- amorphous Si82Hf18 oxynitride with 32% N: ML-r2SCAN+rVV10 (remark: a learned potential made the glass) density 3.81 g/cm³
- amorphous Zn39S34Si14B13 oxide: ML-r2SCAN+rVV10 (remark: a learned potential made the glass) density 3.38 g/cm³
- a-Ni–W–B (48 at.% Ni, 20 at.% W and 32 at.% B): ML-DFT (r2SCAN) (remark: a learned potential made the glass) density 11.27 g/cm³
- non-crystalline Ge–As–Se–S (18 at.% Ge, 24 at.% As, 34 at.% Se and 24 at.% S): ML-r2SCAN+rVV10 (remark: a learned potential made the glass) density 3.79 g/cm³
- non-crystalline Sn0.69W0.17Zn0.14Ox: ML-r2SCAN+rVV10 (remark: a learned potential made the glass) density 6.53 g/cm³
- a-Fe–Al–La–B (87 at.% Fe, 5 at.% Al, 2 at.% La and 6 at.% B): ML-DFT (r2SCAN) (remark: a learned potential made the glass) density 7.24 g/cm³
- amorphous Hf54Ta35Si11 oxide: ML-r2SCAN+rVV10 (remark: a learned potential made the glass) density 7.98 g/cm³
- amorphous Bi63Ir25Ga12 oxide: ML-r2SCAN+rVV10 (remark: a learned potential made the glass) density 8.25 g/cm³
- non-crystalline tellurium hafnium silicon oxide (Hf/(Te+Hf+Si) = 0.33, Si/(Te+Hf+Si) = 0.11): ML-r2SCAN+rVV10 (remark: a learned potential made the glass) density 6.10 g/cm³
- amorphous Fe53B14Co20Zr13: ML-DFT (r2SCAN) (remark: a learned potential made the glass) density 7.49 g/cm³
- non-crystalline Hf0.54Ta0.28Ti0.18Ox: ML-r2SCAN+rVV10 (remark: a learned potential made the glass) density 8.09 g/cm³
- amorphous La85B11Cr4: ML-DFT (r2SCAN) (remark: a learned potential made the glass) density 6.06 g/cm³
- non-crystalline Fe–Co–B–P (33 at.% Fe, 23 at.% Co, 21 at.% B and 23 at.% P): ML-DFT (r2SCAN) (remark: a learned potential made the glass) density 6.68 g/cm³
- non-crystalline Nb-Y-O-N (cation ratio Nb:Y = 71:29, N/(N+O) = 0.45): ML-r2SCAN+rVV10 (remark: a learned potential made the glass) density 5.26 g/cm³
- a-Ni–Co–B (50 at.% Ni, 33 at.% Co and 17 at.% B): ML-DFT (r2SCAN) (remark: a learned potential made the glass) density 8.50 g/cm³
- a-Co–B–P–C (75 at.% Co, 5 at.% B, 16 at.% P and 4 at.% C): ML-DFT (r2SCAN) (remark: a learned potential made the glass) density 8.00 g/cm³